Approximate values from a learned model (not first-principles results):

Formula, Method, Remark, Young's modulus [GPa]
amorphous 36.2SnO2–31.6ZrO2–13Al2O3–19.2ZnO (mol%), ML-r2SCAN+rVV10, a learned potential made the glass, 131